Machine-learning estimates, not calculations

P63/mmc Pt2B(0001) on Pnnm Pd2B(101) | surrogate r2SCAN+rVV10 | work of separation: 3.39 J/m²
orthorhombic ZrPtGe(100)/cubic GaAs(100) | surrogate r2SCAN+rVV10 (remark: this method failed a lab check: work of separation) | work of separation: 3.01 J/m²
CsCl-type YbIn(110)/bcc Mo(110) | surrogate r2SCAN+rVV10 | work of separation: 3.09 J/m²
cubic BaMoO₃(110)/M'-GdTaO₄(001) | surrogate r2SCAN+rVV10 (remark: this method failed a lab check: work of separation) | work of separation: 1.68 J/m²
hexagonal LaGa₂(101̄2)/rock-salt NdTe(100) | surrogate r2SCAN+rVV10 | work of separation: 1.4 J/m²
Al₃Sc(111)/lithium niobate-type LiNbO₃(112̄0) stack | surrogate r2SCAN+rVV10 (remark: this method failed a lab check: a work of adhesion's change between two substrates) | work of separation: 1.53 J/m²
P-3m1 ZrTe2(0001) on Cmmm CdUO4(010) | surrogate r2SCAN+rVV10 (remark: this method failed a lab check: work of separation) | work of separation: 0.31 J/m²
tetragonal Y₂BiO₂(001)/rhombohedral NaInS₂(101̄4) | surrogate r2SCAN+rVV10 (remark: this method failed a lab check: work of separation) | work of separation: 1.93 J/m²
P4/nmm Ta2Se(001) on R3m GeTe(11-20) | surrogate r2SCAN+rVV10 (remark: this method failed a lab check: work of separation) | work of separation: 0.42 J/m²
hexagonal NbN(101̄0)/pyrite-type PtAs₂(100) | surrogate r2SCAN+rVV10 (remark: this method failed a lab check: work of separation) | work of separation: 1.64 J/m²
P63mc AlN(11-20) on R-3c RhF3(01-12) | surrogate r2SCAN+rVV10 | work of separation: 2.59 J/m²
Cu(111) on Ca-ended CaTiO3(010) (orthorhombic perovskite structure) | surrogate r2SCAN+rVV10 (remark: this method failed a lab check: a work of adhesion's change between two substrates) | work of separation: 0.89 J/m²
P6/mmm YB2(11-20) on Fm-3m Pd(110) | surrogate r2SCAN+rVV10 | work of separation: 4.63 J/m²
tetragonal BaTiO₃(210)/trigonal GaPO₄(101̄0) | surrogate r2SCAN+rVV10 | work of separation: 0.86 J/m²
P6/mmm FeSn(20-21) on Pm-3m TiIr3(110) | surrogate r2SCAN+rVV10 | work of separation: 3.56 J/m²
hcp Lu(101̄0)/rhombohedral RbNdSe₂(0001) | surrogate r2SCAN+rVV10 (remark: this method failed a lab check: work of separation) | work of separation: 0.31 J/m²
Ti(0001)/molybdenum disilicide-type WSi₂(101) stack | surrogate r2SCAN+rVV10 (remark: this method has passed no lab check, and failed one on pairs that react) | work of separation: 4.52 J/m²
hexagonal Ta₃AlC₂(0001)/orthorhombic Pd₇Se₄(110) | surrogate r2SCAN+rVV10 | work of separation: 3.96 J/m²
monoclinic CoGe(100)/tetragonal Cr₅B₃(101) | surrogate r2SCAN+rVV10 | work of separation: 4.28 J/m²
orthorhombic BaPd(010)/rhombohedral Sb₂Te₃(0001) | surrogate r2SCAN+rVV10 (remark: this method failed a lab check: work of separation) | work of separation: 1.1 J/m²
1T'-MoTe₂(001)/tetragonal PtS(100) | surrogate r2SCAN+rVV10 (remark: this method failed a lab check: work of separation) | work of separation: 1.08 J/m²
hexagonal Mg(0001)/hexagonal YCu₅(0001) | surrogate r2SCAN+rVV10 | work of separation: 2.17 J/m²
hexagonal WN(101̄2)/wurtzite-derived Mg₂PN₃(100) | surrogate r2SCAN+rVV10 (remark: this method failed a lab check: work of separation) | work of separation: 2.58 J/m²
hexagonal Pt₂Si₃(0001)/tetragonal Ta₂Si(211) | surrogate r2SCAN+rVV10 | work of separation: 3.34 J/m²
Mg(0001)/Sn-terminated 211 MAX-type Ti₂SnC(0001) stack | surrogate r2SCAN+rVV10 (remark: this method has passed no lab check, and failed one on pairs that react) | work of separation: 1.6 J/m²
tetragonal Mo₅Si₃(110)/rhombohedral PtTe(0001) | surrogate r2SCAN+rVV10 | work of separation: 1.85 J/m²
hexagonal NdGa₂(101̄2)/antiperovskite Ti₃InN(100) | surrogate r2SCAN+rVV10 | work of separation: 2.7 J/m²
tetragonal Cr₅B₃(101)/cubic LaPt₂(100) | surrogate r2SCAN+rVV10 | work of separation: 3.75 J/m²
cubic NbC(100)/tetragonal SrHBr(001) | surrogate r2SCAN+rVV10 (remark: this method failed a lab check: work of separation) | work of separation: 0.37 J/m²
R-3m B13C2(01-15) on Cmcm VB(010) | surrogate r2SCAN+rVV10 | work of separation: 4.8 J/m²
hexagonal LaZn₅(101̄0)/C40 NbGe₂(101̄0) | surrogate r2SCAN+rVV10 | work of separation: 2.78 J/m²
I4/m Ti4O5(001) on Fd-3m ScNi2(100) | surrogate r2SCAN+rVV10 | work of separation: 2.96 J/m²